Calculated results with some random noise added

formula; space group; case; functional; result
3C-silicon carbide; F4̄3m; B_C-V_C pair; approximate HSE; ε(0/-1) − Ev 2.38 eV
hafnia; Pca2₁; N_O-Y_Hf pair; approximate HSE; ε(+2/+1) − Ev 1.87 eV